Machine-learning estimates, not calculations

Within estimated r²SCAN+rVV10, a fcc copper(100)/CsCl-type NdHg(110) junction is found to have a work of interfacial separation of 2.39 J m-2. Within estimated r²SCAN+rVV10, a hexagonal samarium(0001)/monoclinic Nb6C5(110) junction is found to have a work of interfacial separation of 3.4 J m-2.